K₄SiGeF₁₂ [I4/m]; ML-r2SCAN and HSE06; εs 5.87
NaCaClF₂ [R-3]; ML-r2SCAN and r2SCAN+rVV10; εs 5.71
NaMgZnGaTe4 [I-4]; ML-r2SCAN and r2SCAN+rVV10; εs 9.2
Ba2ZnSe2F2 [R3m]; ML-DFT (r2SCAN); εs 11.4
Y14Ge4O29F5 [P1]; ML-DFT (r2SCAN); εs 15.0
BiGaV2O8 [P-3m1]; ML-r2SCAN and HSE06; εs 20.3
FeAl8(AsO4)9 [C2]; ML-r2SCAN+U and HSE06; εs 5.13
Ca₆VAgBi₂Se₃O₉ [R3]; ML-r2SCAN and r2SCAN+rVV10; εs 18.9
BaHg₂O₂Cl₂ [P4/mbm]; ML-DFT (r2SCAN); εs 12.6
K3Ag2Cu3Ti4O12 [C2/m]; ML-r2SCAN+U; εs 19.0
gadolinium indium oxide (Gd₃InO₆) [R-3]; ML-r2SCAN0; εs 12.0
Zn₂P₂S₇ [C2]; ML-DFT (r2SCAN); εs 8.1
SnMoF5 [C2/c]; ML-r2SCAN+U and HSE06; εs 13.7
Li₂MgMn(PO₄)₂ [Pmc2₁]; ML-r2SCAN+U, with HSE06's ε∞; εs 7.3
sodium silver fluoride (NaAgF₄) [Pnnm]; ML-r2SCAN and r2SCAN+rVV10; εs 4.79
Ga₂TeSe [P6₃mc]; ML-r2SCAN and r2SCAN+rVV10; εs 9.7
gallium sesquisulfide [Cmc2₁]; ML-r2SCAN and r2SCAN+rVV10; εs 8.9
FeTiB₂O₆ [Immm]; ML-r2SCAN+U and HSE06; εs 14.6
Ra₃Ta₆Si₄O₂₆ [P-1]; ML-DFT (r2SCAN); εs 23.4
LuErB₂O₆ [C2/m]; ML-r2SCAN0; εs 10.2
BaLa₇Mg₅Ta₃O₂₄ [P1]; ML-hybrid DFT (HSE06); εs 31.4
Na4CrSbS6 [C2]; ML-r2SCAN+U, with HSE06's ε∞; εs 11.4
barium calcium titanium oxide (Ba₇CaTi₈O₂₄) [P1]; ML-B3LYP; εs 71
Pd₂PoO₄ [I4₁/a]; ML-r2SCANh; εs 21.4
Mg₂PN₃ [Cc]; ML-DFT (r2SCAN); εs 9.0
LuY(PO₄)₂ [I-4m2]; ML-DFT (r2SCAN); εs 8.8
magnesium scandium rhenium nitride (MgScReN₄) [Pmmn]; ML-r2SCANh; εs 14.0
disodium oxalate [Pbam]; ML-DFT (r2SCAN); εs 5.24
lanthanum molybdenum oxide (La₃MoO₆) [P2₁/c]; ML-DFT (r2SCAN); εs 25.2
UAs₂O₆ [C2/m]; ML-r2SCAN and r2SCAN+rVV10; εs 12.3
Cs2Na12S7 [P-3]; ML-r2SCAN and r2SCAN+rVV10; εs 7.6
rubidium iron oxide (Rb₅Fe₃O₆) [I-42d]; ML-DFT (r2SCAN); εs 11.0